# Neural-network predictions for real and hypothetical materials (not first-principles results)

Within ML-r2SCAN meta-GGA, F₆NbZn (space group P2₁/c, monoclinic) is found to have a hole mass of 18.0 m_e.
Sr2Fe3O3F6 (space group P4/nmm) was studied in ML-r2SCAN+U, where its hole mass equals 5.2 m_e.
Within ML-r2SCAN meta-GGA, CsFeClO6 (space group P312) is found to have a hole mass of 11.0 m_e.
Within ML-r2SCAN+rVV10, C₅H₃N₃OS (space group C2/c, monoclinic) is found to have a hole mass of 4.9 m_e.